ML-r2SCAN meta-GGA predicts that Gd₃Si₅ on ZnS(001) has an interfacial energy of -0.63 J m-2.
ML-r2SCAN+rVV10 gives the Pt(111)/ZrN(110) interface (remark: this method failed a lab check) a work of separation W_sep of 4.19 J m-2.
ML-PBEsol with spin–orbit coupling predicts that cubic Yb₆Cu₂₃ (Fm3̄m) has an electron-phonon resistivity at 300 K of 18.2 μΩ·cm.
ML-r2SCAN, quasi-harmonic to first order gives trigonal AcAlTeO₆ (P3̄1c) an average linear CTE at room temperature (r2SCAN) of 4.1 10⁻⁶/K.
ML-r2SCAN meta-GGA predicts that cubic W₆Co₁₆Si₇ (Fm3̄m) has a bulk elastic modulus of 277 GPa.
ML-r2SCAN+rVV10 predicts that monoclinic ZrBe₂Co₃Si₂B (1 3 2) (Cm) has a WF of 4.59 eV.
ML-r2SCAN meta-GGA predicts that largely disordered CrZr on amorphous HfO2 (remark: a learned potential made the glass) has an unrelaxed work of adhesion of 3.95 J m-2.
ML-r2SCAN meta-GGA predicts that triclinic CuCaVO₄ (P1̄) has an average linear thermal expansion coefficient at room temperature of 11.2 10⁻⁶/K.
ML-r2SCAN meta-GGA gives the (0001) surface of Hf5GaSn3 (P63/mcm) a WF of 3.63 eV.
ML-r2SCAN+D4 predicts that monoclinic SnTaSe₄ (C2/m) has a predicted energy band gap of 0.00 eV.
ML-DD-RSH-CAM with spin-orbit coupling predicts that rhombohedral K₂TiCr₃O₁₂ (R3̄m) has a predicted energy band gap of 4.82 eV.
ML-r2SCAN meta-GGA predicts that amorphous Sc₁₄.₄Y₁₄Si₅.₈Al₄.₇O₆₁.₂ (remark: a learned potential made the glass) has a predicted bandgap energy with band tails included of 4.27 eV.
ML-r2SCAN with HSE06 band edges predicts that Zr₆FeAl₂ on 4H-SiC(0001) (remark: this method failed a lab check) has a barrier height ΦBn of 0.94 eV.
ML-r2SCAN+rVV10 with HSE06 band edges predicts that a B-on-Sb antisite in orthorhombic Ca₃BSb₃ (Cmce) (at the allowed chemical potentials that minimize its formation energy) (remark: further charges may be stable) has a formation energy for EF in the middle of the band gap of 3.25 eV.
ML-r2SCAN meta-GGA predicts that the (101) surface of NbVGa (Imma) has an energy of sulfur adsorption with the regularized-restored SCAN (r²SCAN) functional of -3.31 eV.
ML-r2SCAN meta-GGA predicts that amorphous Al₁₃.₉Mg₉.₈Ta₇.₉Si₆O₆₂.₄ (remark: a learned potential made the glass) has a predicted bandgap energy with band tails included of 4.04 eV.
ML-r2SCAN+U gives orthorhombic Mg₂Fe₂O₅ (Ima2) (T = 300 K) a lattice thermal conductivity κl in the absence of isotopic disorder of 6.8 W/(m K).
ML-r2SCAN+rVV10 predicts that the (001) surface of FeOF (Pmmn) has a specific surface energy of 0.28 J m-2.
ML-r2SCAN+rVV10 predicts that monoclinic ordered Cs₀.₅Li₀.₅InSb₄ (C2) has an isotropic average of the lattice thermal conductivity tensor at room temperature without isotopic disorder (phonon Boltzmann equation, r2SCAN meta-GGA) of 0.76 W/(m K).
ML-r2SCAN+rVV10 gives AlGaAs₂(100) (P4̄m2) [zincblende (110)]/Nb₂O₅(001) (C2/c) (remark: this method failed a lab check) a work of separation W_sep of 0.76 J m-2.
ML-HSE06 with spin–orbit coupling gives the Ga₀.₈₇₅In₀.₁₂₅As/Ge heterojunction on GaAs(110) (remark: this method failed a lab check) a valence band offset (In₀.₁₂₅Ga₀.₈₇₅As relative to Ge) of -0.50 eV.
ML-HSE06 with spin–orbit coupling predicts that the GaSb₀.₆₈₇₅P₀.₃₁₂₅/Al₀.₁₈₇₅In₀.₈₁₂₅As heterojunction on GaAs₀.₇₅Sb₀.₂₅(001) (remark: this method failed a lab check) has a valence band offset (GaP₀.₃₁₂₅Sb₀.₆₈₇₅ relative to In₀.₈₁₂₅Al₀.₁₈₇₅As) of 0.52 eV.
ML-r2SCAN+rVV10 predicts that trigonal Sr₃Se₂S (P3̄m1) (remark: without LO-TO splitting) has a maximum zone-center phonon frequency (no LO-TO splitting) of 230 cm^-1.
ML-r2SCAN meta-GGA gives monoclinic Cs₂Sc₇Ti₂Co₇O₂₆ (Cm) a bulk elastic modulus of 92 GPa.
ML-r2SCAN meta-GGA gives amorphous titanium-antimony-tellurium (36 at.% Ti, 25 at.% Sb and 39 at.% Te) (remark: a learned potential made the glass) a static k value of 26.0.
ML-r2SCAN meta-GGA gives orthorhombic Fe₅RhIr₆ (Cmmm) a plasma frequency ωp of 3.40 eV.
ML-r2SCAN+rVV10 with HSE06 band edges gives monolayer BiOI/ZrSiTe (remark: this method failed a lab check) a barrier height ΦBn of 0.10 eV.
ML-r2SCAN meta-GGA gives monoclinic BeMg₂N₂ (1 0 0) (C2/m) an E_vac − E_VBM of 3.96 eV.
ML-r2SCAN+rVV10, quasi-harmonic to first order gives orthorhombic CuInTiS₃ (Cmcm) an average linear CTE at room temperature (r2SCAN) of 22.0 10⁻⁶/K.
ML-r2SCAN meta-GGA gives tetragonal Mg₃AsN (P4₃22) a static relative permittivity of 19.0.
ML-r2SCAN+rVV10 with HSE06 band edges predicts that TaO₂(110) (P4₂/mnm) on an Ag₂BaS₂(0001) (P3̄m1) substrate (remark: this method failed a lab check) has a barrier height ΦBn of 0.19 eV.
ML-r2SCAN+rVV10 predicts that tetragonal Ag₂CuPSn₄ (1 0 1) (I4̄) has a specific surface energy of 0.67 J m-2.